film of Zr$_2$Pd on cadmium sulfide (0001) | ML-r²SCAN | areal energy density of the interface -1.05 J/m²
film of LaOs$_2$ on InGaP$_2$(001) | ML-r²SCAN | areal energy density of the interface -1.48 J/m²
film of NbGa$_3$ on cadmium telluride (001) | ML-r²SCAN | areal energy density of the interface 1.10 J/m²
film of dititanium nitride on Ga$_2$AsP(001) | ML-r²SCAN | areal energy density of the interface 0.78 J/m²
HfIr3 on InGaP2(001) | ML-r²SCAN | areal energy density of the interface 0.28 J/m²
film of ZrCu$_5$ on silicon(111), with S segregation | ML-r²SCAN | areal energy density of the interface 0.07 J/m²
film of nickel germanide on gallium nitride (10-10) | ML-r²SCAN | areal energy density of the interface 1.71 J/m²
LaGa2 on BAs(110) | ML-r²SCAN | areal energy density of the interface 0.37 J/m²
film of HfW$_2$ on indium arsenide (001) | ML-r²SCAN | areal energy density of the interface 0.49 J/m²
film of LaPd$_3$ on silicon(001), with H segregation | ML-r²SCAN | areal energy density of the interface -0.09 J/m²
film of yttrium monosilicide on zinc selenide (001) | ML-r²SCAN | areal energy density of the interface -1.09 J/m²
film of ytterbium on O-terminated diamond(001) | ML-r²SCAN | areal energy density of the interface -6.22 J/m²
film of CoGa$_3$ on Cd$_2$SeTe(001) | ML-r²SCAN | areal energy density of the interface 0.68 J/m²
VCoSi on Si(110), with segregated Sr | ML-r²SCAN | areal energy density of the interface 1.17 J/m²
MoNi3 on 6H-SiC(000-1) | ML-r²SCAN | areal energy density of the interface 1.40 J/m²
film of MoNi$_4$ on aluminum nitride (0001) | ML-r²SCAN | areal energy density of the interface 2.59 J/m²